Si0.375Ge0.53125Sn0.09375–Ge0.25Si0.75 heterointerface grown on Ge(110); ML-HSE06+SOC (remark: this method failed a lab check); conduction band discontinuity ΔE_c (positive if higher in Si0.75Ge0.25) -0.23 eV
CdSe0.375S0.625–In0.1875Al0.8125As0.3125Sb0.6875 heterointerface grown on In0.5Ga0.5Sb(001); ML-HSE06+SOC (remark: this method failed a lab check); conduction band discontinuity ΔE_c (positive if higher in In0.1875Al0.8125As0.3125Sb0.6875) 0.96 eV
Ga0.25In0.75As–In0.125Al0.8125Ga0.0625As0.5Sb0.5 heterointerface grown on InP(001); ML-HSE06+SOC (remark: this method failed a lab check); conduction band discontinuity ΔE_c (positive if higher in In0.125Al0.8125Ga0.0625As0.5Sb0.5) 1.09 eV
Ge0.875Sn0.125/Si0.03125Ge0.96875 on Ge(110); ML-HSE06+SOC (remark: this method failed a lab check); conduction band discontinuity ΔE_c (positive if higher in Si0.03125Ge0.96875) 0.17 eV
GaSb0.4375As0.5625–Ga0.5Al0.5As heterointerface grown on ZnSe0.75Te0.25(110); ML-HSE06+SOC (remark: this method failed a lab check); conduction band discontinuity ΔE_c (positive if higher in Al0.5Ga0.5As) 0.18 eV
Ga0.5In0.5P–Ga0.875Al0.125As heterointerface grown on Al0.875Ga0.125As(001); ML-HSE06+SOC (remark: this method failed a lab check); conduction band discontinuity ΔE_c (positive if higher in Al0.125Ga0.875As) -0.10 eV
AlSb–Ga0.375Al0.625Sb heterointerface grown on Al0.125Ga0.875Sb(001); ML-HSE06+SOC (remark: this method failed a lab check); conduction band discontinuity ΔE_c (positive if higher in Al0.625Ga0.375Sb) 0.01 eV
In0.125Al0.4375Ga0.4375N–AlN heterointerface grown on In0.1875Al0.8125N(0001); ML-HSE06+SOC (remark: this method failed a lab check); conduction band discontinuity ΔE_c (positive if higher in AlN) 1.26 eV
Al0.1875In0.8125As–Ga0.75In0.25Sb heterointerface grown on GaSb(001); ML-HSE06+SOC (remark: this method failed a lab check); conduction band discontinuity ΔE_c (positive if higher in In0.25Ga0.75Sb) 0.56 eV
Al0.3125In0.6875As–InAs heterointerface grown on InP(001); ML-HSE06+SOC (remark: this method failed a lab check); conduction band discontinuity ΔE_c (positive if higher in InAs) -0.44 eV
Ga0.875In0.125As–Zn0.875Hg0.125S heterointerface grown on GaAs(110); ML-HSE06+SOC (remark: this method failed a lab check); conduction band discontinuity ΔE_c (positive if higher in Hg0.125Zn0.875S) -0.10 eV
Ga0.8125In0.1875Sb–Al0.875In0.125Sb heterointerface grown on GaSb(001); ML-HSE06+SOC (remark: this method failed a lab check); conduction band discontinuity ΔE_c (positive if higher in In0.125Al0.875Sb) 0.53 eV